Learned estimates of DFT results for real and hypothetical materials (not simulated directly).

formula; space group; functional; estimated band gap [eV]
FePdAs₂; P4₂/mnm; ML-r2SCAN+rVV10; 0.00
PuVI₅F₄; C2/c; ML-r2SCAN+rVV10; 0.00
La₁₀In₂Ni₃Rh; I4/mcm; ML-r2SCAN meta-GGA; 0.00
BaLa₂O₂; I4/mmm; ML-r2SCAN meta-GGA; 0.00